Machine-learning estimates, not calculations

{"formula": "monoclinic HfO2", "case": "vacancy of O next to interstitial Cr", "xc": "surrogate HSE06", "remark": "shallow levels aren't counted", "thermodynamic +2/+1 level above the valence band [eV]": 3.43}